Learned estimates of DFT results for materials that may not exist:

At the ML-r2SCAN level, CoSb on amorphous HfSiO4 with 4.5 O/nm² between them (remark: a learned potential made the glass) shows a W_sep (unrelaxed) of 1.04 J/m^2.

According to ML-r2SCAN, Ta3Re on amorphous ZrO2 (remark: a learned potential made the glass) has a W_sep (unrelaxed) of 3.70 J/m^2.